These calculated values have been blurred a little, so none is exact

Sb on Sn's site next to a vacancy of Sn in rutile SnO2 (P42/mnm) was studied in approximate HSE06 (remark: Sb_Sn–v_Sn can rearrange into a lower defect; v_Sn can rearrange into a lower defect), where its binding energy (positive if they attract) (Sb_Sn(+1) + v_Sn(-3) → Sb_Sn–v_Sn(-2)) equals 2.1 eV.

Sn on the Ga sublattice with a single Mg atom replacing Ga as its nearest neighbour in beta-Ga2O3 (C2/m) was studied in approximate HSE06, where its neutral complex dissociation energy equals 3.83 eV.